Estimates, from a fitted model

ML-estimated Young modulus [GPa]:
SrTb<sub>8</sub>Ti<sub>6</sub>Al<sub>2</sub>O<sub>28</sub> 244
La<sub>0.73</sub>Ca<sub>0.27</sub>B<sub>6</sub> 301
Nb<sub>0.7328</sub>Ta<sub>0.1832</sub>B<sub>2</sub> 535
Fe<sub>2.33</sub>Ni<sub>0.67</sub> 159
Ho<sub>4</sub>ZrO<sub>8</sub> 211
Mo<sub>0.85</sub>Re<sub>0.15</sub> 345
Y<sub>0.6</sub>Zr<sub>0.4</sub>O<sub>1.926</sub> 227
Ti<sub>0.97</sub>W<sub>0.03</sub>C 467
Fe<sub>1.17</sub>Ge<sub>2.83</sub>N<sub>0.86</sub> 172
Li<sub>8</sub>Ba<sub>2</sub>Ge<sub>3</sub> 48.2
Sm<sub>2</sub>Ba<sub>0.9</sub>Sr<sub>0.1</sub>Al<sub>2</sub>O<sub>7</sub> 241
lutetium sesquiselenide (Lu<sub>2</sub>Se<sub>3</sub>) 74
Ba<sub>0.42</sub>Fe<sub>4</sub>Sb<sub>8.3</sub>Sn<sub>3.7</sub> 110
TaMn 298
Ta<sub>0.33</sub>Co<sub>0.423</sub>Ni<sub>0.027</sub>Al<sub>0.22</sub> 265
P-1 Cl<sub>5</sub>S<sub>3</sub> 12.6
Fe<sub>3</sub>Pb 111
I4/mcm Fe<sub>3.34</sub>Ge<sub>0.66</sub>N<sub>0.95</sub> 189
Tb<sub>2</sub>MnFe 67
Mn<sub>2</sub>H<sub>27</sub>P<sub>3</sub>N<sub>8</sub> 24.2
ordered Ta<sub>0.8</sub>Nb<sub>0.2</sub>C (Fm-3m) 505
Ag2S0.96Se0.04 27.9
Pm-3m Zr<sub>3</sub>AlC 207
Ti<sub>2</sub>Hf<sub>3</sub>B<sub>2</sub>N<sub>3</sub> 409
AlTa4As3 217
Ti<sub>0.9</sub>In<sub>0.1</sub> 130
Cs3Sb3Si2O13 124
HfTiMoC<sub>3</sub> 457
C2/m Sc0.96Yb1.04Si2O7 200
Fe5Pb2Co3 129
In<sub>0.65</sub>Al<sub>0.35</sub>Te 39.4
Ca<sub>5</sub>MnSn<sub>3</sub> 64